Machine-learned estimates follow: all values approximate what the named method would give, and none is a calculation or measurement. Some random noise has been added.

In the case of an interface holding H at a coverage of 0.56 ML between Mo (110) and SrO-terminated SrTiO3 (001) (remark: this method failed a lab check: a work of adhesion's change between two substrates), the work of separation after relaxation from surrogate r2SCAN+rVV10 is about 0.7 J/m^2.
In the surrogate r2SCAN description of the W (110)/Ti5Si3 (10-10) interface with Cl impurities at 5.3e14 cm⁻² (remark: not checked against measurements), the relaxed separation work (lower of the values for leaving the impurity on the film or on the substrate) is 0.4 J/m^2.
The surrogate r2SCAN work of separation after relaxation for Cr (110) in contact with Ta2O5 (111) across an interface containing an amount of F equivalent to 0.62 ML (remark: not checked against measurements) is about 0.3 J/m^2.
The surrogate r2SCAN prediction for the relaxed separation work of TiN (001) on polar orthorhombic hafnia-structured ZrO2 (210) with 1/3 ML of C where the two meet (remark: not checked against measurements) is 0.4 J/m^2.
Evaluating the relaxed adhesion energy (work per area to split the interface, minimized over which surface keeps the impurity) for TiC (001) covered first with Mg at 1.50 monolayer coverage and then with Sr (001) (remark: not checked against measurements) with surrogate r2SCAN gives about 1.0 J/m^2.
If surrogate r2SCAN+rVV10 is used for Cu (001) on B-terminated TiB2 (0001) with 10.1 atoms of Cr per square nanometre where the two meet (remark: this method has passed no lab check, and failed one on pairs that react), the resulting interfacial work of separation is 4.36 J/m^2.
The table lists the surrogate r2SCAN relaxed work of adhesion for an overlayer of Nb (110) on TiN (110) with an amount of Cl equivalent to 1/4 ML at the buried interface (remark: not checked against measurements) as 1.2 J/m^2.
Modelling an overlayer of Ag (001) on Ti-terminated Ti2SC (0001) with Cr at 0.25 monolayer coverage at the buried interface (remark: not checked against measurements) with surrogate r2SCAN, one finds that the relaxed separation work is 2.97 J/m^2.
